At the ML-r2SCAN level, Ge3 Sr1 Zn4 in P4/mmm, tetragonal shows a universal anisotropy index A^U of 0.39. At the ML-r2SCAN+rVV10 level, Ba2 P1 Sb1 Zn1 in P21/m, monoclinic (for T = 300 K) shows a mode-heat-capacity-weighted average anharmonic linewidth as a percentage of frequency of 1.67.